Machine-learning estimates, not calculations

{"formula": "m-HfO2", "case": "empty Hf lattice site with one O atom in an interstitial position as its nearest neighbour", "xc": "ML-predicted HSE06", "remark": "shallow levels aren't counted", "-4/-6 thermodynamic level (from VBM) [eV]": 3.42}
{"formula": "monoclinic ZrO2", "sg": "P21/c", "case": "In on the Zr site next to a Na interstitial", "xc": "ML-estimated HSE06", "remark": "shallow levels aren't counted", "ε(+1/0) referenced to the valence band edge [eV]": 0.39}
{"formula": "Hf0.5Zr0.5O2 in hafnia's polar orthorhombic form, with Hf and Zr in alternate (001) planes", "case": "nearest-neighbor pair of Zr in place of one O atom and Mg substituting for Hf", "xc": "ML-HSE06", "remark": "shallow levels aren't counted", "location of ε(0/-1) above the valence band edge [eV]": 4.21}
{"formula": "corundum (Al2O3)", "case": "Be_Al-N_O pair", "xc": "ML-HSE06", "remark": "shallow levels aren't counted", "location of ε(+2/+1) above the valence band edge [eV]": 1.98}
{"formula": "β-Ga2O3", "sg": "C2/m", "case": "P_Ga-Zr_Ga complex", "xc": "ML-predicted HSE06", "remark": "shallow levels aren't counted", "transition level above valence band (+3/+1) [eV]": 3.23}
{"formula": "wurtzite GaN", "case": "F_N-Ti_Ga complex", "xc": "surrogate HSE06", "remark": "shallow levels aren't counted", "energy of the +3/+2 transition above the valence band top [eV]": 1.46}
{"formula": "zinc-blende InP", "case": "Sr_In substitutional defect and the Ga-on-P substitution side by side", "xc": "ML-HSE06", "remark": "shallow levels aren't counted", "-1/-2 level relative to the VBM [eV]": 1.25}
{"formula": "4H-SiC", "case": "nearest-neighbor pair of Mo on the Si site and Au substituting for C", "xc": "ML-estimated HSE06", "remark": "shallow levels aren't counted", "transition level for -1/-2 relative to the VBM [eV]": 2.76}
{"formula": "zinc-blende SiGe", "case": "nearest-neighbor pair of Sb on the Ge site and Cd at a Si site, an ordered alloy", "xc": "surrogate HSE06", "remark": "shallow levels aren't counted", "0/-1 thermodynamic level (from VBM) [eV]": 0.23}
{"formula": "cubic BN", "case": "N on B's site next to interstitial Cr", "xc": "estimated HSE06", "remark": "shallow levels aren't counted", "energy of the 0/-1 transition above the valence band top [eV]": 4.71}
{"formula": "hafnon, HfSiO4", "case": "F_i interstitial beside a Be atom occupying a Hf site", "xc": "ML-estimated HSE06", "remark": "shallow levels aren't counted", "-1/-2 ionization level above the VBM [eV]": 2.5}
{"formula": "cubic diamond (C)", "case": "substitutional B on the C site and Na substituting for C side by side", "xc": "ML-HSE06", "remark": "shallow levels aren't counted", "(+2/+1) level measured from the valence band maximum [eV]": 0.3}
{"formula": "rhombohedral perovskite LaAlO3", "case": "nearest-neighbour pair of Cd substituting for Al and B on the La sublattice", "xc": "ML-HSE06", "remark": "shallow levels aren't counted", "(+2/+1) level measured from the valence band maximum [eV]": 0.38}
{"formula": "zinc-blende AlAs", "case": "Li at a site normally held by Al in the first coordination shell of Li on the Al sublattice", "xc": "ML-estimated HSE06", "remark": "shallow levels aren't counted", "0/-1 charge-state transition energy above the VBM [eV]": 0.58}
{"formula": "zinc-blende CdTe", "case": "nearest-neighbor pair of a vacancy on the cadmium site and titanium in place of one cadmium atom", "xc": "surrogate HSE06", "remark": "shallow levels aren't counted", "E(-1/-2) − E_VBM [eV]": 1.43}
{"formula": "alpha-quartz SiO2", "case": "substitutional Br on the O site immediately neighbouring Ge substituting for Si", "xc": "surrogate HSE06", "remark": "shallow levels aren't counted", "(+1/0) level measured from the valence band maximum [eV]": 4.89}
{"formula": "zinc-blende GaSb", "sg": "F-43m", "case": "Ta_Ga-V_Sb complex", "xc": "ML-estimated HSE06", "remark": "shallow levels aren't counted", "thermodynamic charge transition level (+1/-1) from the valence band [eV]": 0.29}
{"formula": "bixbyite In2O3", "sg": "Ia-3", "case": "germanium atom occupying an indium site beside cadmium at an indium site", "xc": "surrogate HSE06", "remark": "shallow levels aren't counted", "+1/0 level relative to the VBM [eV]": 0.51}
{"formula": "rutile GeO2", "case": "Sc-on-Ge substitution paired with the B-on-Ge substitution at nearest-neighbour distance", "xc": "surrogate HSE06", "remark": "shallow levels aren't counted", "ε(0/-1) − E_V [eV]": 1.03}
{"formula": "zinc-blende GaAs", "case": "single Cu atom replacing Ga adjacent to one Ni atom in an interstitial position", "xc": "ML-HSE06", "remark": "shallow levels aren't counted", "E(0/-1) − E_VBM [eV]": 0.7}
{"formula": "diamond cubic Si", "sg": "Fd-3m", "case": "Ga in place of one Si atom beside a B_Si substitution", "xc": "ML-HSE06", "remark": "shallow levels aren't counted", "0/-1 level relative to the VBM [eV]": 0.21}
{"formula": "bulk 2H-WSe2", "case": "P on Se's site next to S on Se's site", "xc": "ML-predicted HSE06", "remark": "shallow levels aren't counted", "0/-1 charge-state transition energy above the VBM [eV]": 0.12}
{"formula": "wurtzite BeO", "case": "complex of As at a Be site and Sc in place of one Be atom", "xc": "surrogate HSE06", "remark": "shallow levels aren't counted", "thermodynamic +2/0 level above the valence band [eV]": 5.04}
{"formula": "A-La2O3", "case": "complex of substitutional Ag on the La sublattice and a Mg atom occupying a La site", "xc": "ML-predicted HSE06", "remark": "shallow levels aren't counted", "transition level above valence band (0/-1) [eV]": 1.02}
{"formula": "wurtzite AlN", "sg": "P63mc", "case": "complex of the In-on-Al substitution and a single B atom replacing Al at nearest-neighbour separation", "xc": "surrogate HSE06", "remark": "shallow levels aren't counted", "location of ε(0/-2) above the valence band edge [eV]": 5.58}
{"formula": "cuprite (Cu2O)", "case": "As on Cu's site next to a vacancy of Cu", "xc": "ML-HSE06", "remark": "shallow levels aren't counted", "0/-1 charge-state transition energy above the VBM [eV]": 1.66}
{"formula": "wurtzite ZnO", "sg": "P63mc", "case": "Fe_i defect as a nearest neighbour of Ga at a site normally held by Zn", "xc": "ML-predicted HSE06", "remark": "shallow levels aren't counted", "transition level above valence band (+3/+2) [eV]": 0.8}
{"formula": "α-SnO", "sg": "P4/nmm", "case": "nearest-neighbour pair of P at a site normally held by Sn and Mg substituting for Sn", "xc": "ML-estimated HSE06", "remark": "shallow levels aren't counted", "ε(+1/-1) above the valence band maximum [eV]": 0.3}
{"formula": "2H-WS2", "sg": "P63/mmc", "case": "Cr_i defect paired with F substituting for S at nearest-neighbour distance", "xc": "ML-estimated HSE06", "remark": "shallow levels aren't counted", "ε(+1/0) − E_V [eV]": 1.23}
{"formula": "cubic ZnS", "case": "nearest-neighbor pair of Nb on the Zn site and substitutional Na on the Zn sublattice", "xc": "surrogate HSE06", "remark": "shallow levels aren't counted", "0/-1 ionization level above the VBM [eV]": 2.94}
{"formula": "zinc-blende BAs", "case": "Nb_B-V_B complex", "xc": "surrogate HSE06", "remark": "shallow levels aren't counted", "E(-1/-2) − E_VBM [eV]": 1.58}
{"formula": "rutile SnO2", "sg": "P42/mnm", "case": "P-on-Sn substitution next to a single Mg atom replacing Sn", "xc": "surrogate HSE06", "remark": "shallow levels aren't counted", "transition level above valence band (0/-1) [eV]": 1.09}